Estimated by a model fitted to DFT

1. Im-3m Ta(111) on I4/mmm Gd2BiO2(103): ML-predicted r²SCAN+rVV10 separation work 2.8 J/m²
2. cubic CaS(100) on a cubic CdTe(100) substrate: ML-predicted r²SCAN+rVV10 separation work 0.43 J/m²
3. Os(0001)/Zr-terminated aluminium diboride-type ZrB2(0001): ML-predicted r²SCAN+rVV10 (remark: this method has passed no lab check, and failed one on pairs that react) ideal work of separation (W_sep) 5.55 J/m²
4. Im-3m Mo(111) on Immm CsS(010): ML-predicted r²SCAN+rVV10 (remark: this method failed a lab check: work of separation) separation work 1.41 J/m²
5. tetragonal Mo2N(001) on a rhombohedral NiS(02-21) substrate: ML-predicted r²SCAN+rVV10 separation work 2.51 J/m²
6. Fm-3m BaO(100) on Fd-3m ZnGa2O4(100): ML-predicted r²SCAN+rVV10 separation work 1.09 J/m²
7. cubic LuS(100) on a tetragonal Sr2ZnN2(110) substrate: ML-predicted r²SCAN+rVV10 (remark: this method failed a lab check: work of separation) separation work 1.46 J/m²
8. P63/mmc Ti2AlN(0001) on Pnnm CuSe2(010): ML-predicted r²SCAN+rVV10 separation work 3.73 J/m²
9. β-Ta2N(0001) on a cubic ZrO2(110) substrate: ML-predicted r²SCAN+rVV10 (remark: this method failed a lab check: work of separation) separation work 2.61 J/m²
10. orthorhombic ScAlO3(001) on a rhombohedral RbLaS2(0001) substrate: ML-predicted r²SCAN+rVV10 separation work 0.23 J/m²
11. I4/mcm Mo2B(101) on Immm Ti3B4(001): ML-predicted r²SCAN+rVV10 separation work 4 J/m²
12. A15 Cr3Si(100) on a H-phase Ti2AlN(10-10) substrate: ML-predicted r²SCAN+rVV10 separation work 2.68 J/m²
13. Pd(111)/Si3N4(0001) (β-silicon nitride type): ML-predicted r²SCAN+rVV10 (remark: this method failed its lab check) ideal work of separation (W_sep) 2.28 J/m²
14. I4/mmm Bi2O2Te(101) on R-3m YOF(0001): ML-predicted r²SCAN+rVV10 separation work 0.31 J/m²
15. α-CaF2(110) on a cubic BeS(110) substrate: ML-predicted r²SCAN+rVV10 separation work 0.78 J/m²
16. orthorhombic YGe(010) on a cubic YB6(110) substrate: ML-predicted r²SCAN+rVV10 separation work 2.85 J/m²
17. trigonal PtSe2(0001) on a hexagonal GaN(0001)B substrate: ML-predicted r²SCAN+rVV10 (remark: this method failed a lab check: work of separation) separation work 0.68 J/m²
18. orthorhombic PtGe2(101) on a cubic Ca(100) substrate: ML-predicted r²SCAN+rVV10 separation work 2.2 J/m²
19. Na(110)/CrB-type YSi(010): ML-predicted r²SCAN+rVV10 (remark: this method has passed no lab check, and failed one on pairs that react) ideal work of separation (W_sep) 0.68 J/m²
20. rutile-type IrO2(101) on an orthorhombic BaI2(001) substrate: ML-predicted r²SCAN+rVV10 (remark: this method failed a lab check: work of separation) separation work 0.83 J/m²
21. cubic CsBr(110) on an orthorhombic Rh2S3(001) substrate: ML-predicted r²SCAN+rVV10 separation work 0.57 J/m²
22. tetragonal CuBSe2(101) on a cubic ZnS(100) substrate: ML-predicted r²SCAN+rVV10 separation work 1.06 J/m²
23. cubic Ir(100) on a spinel ZnCr2O4(100) substrate: ML-predicted r²SCAN+rVV10 (remark: this method failed a lab check: work of separation) separation work 2.52 J/m²
24. Fm-3m Co2MnSi(111) on Fm-3m CaO(100): ML-predicted r²SCAN+rVV10 (remark: this method failed a lab check: work of separation) separation work 1.36 J/m²